Machine-learning estimates, not calculations

When a BaPd(010)/HfN(100) junction is calculated with estimated r2SCAN+rVV10, the separation work is 0.79 J m⁻².
We ran estimated r2SCAN+rVV10 on F-43m BeTe(110) on I-42d AgInS2(110) and found that its separation work is 1.27 J m⁻².
When a MoP2(010)/InTe(100) junction is calculated with estimated r2SCAN+rVV10, the separation work is 0.72 J m⁻².
When a CdTe(110)/Ag2SiS3(001) junction is calculated with estimated r2SCAN+rVV10, the separation work is 0.32 J m⁻².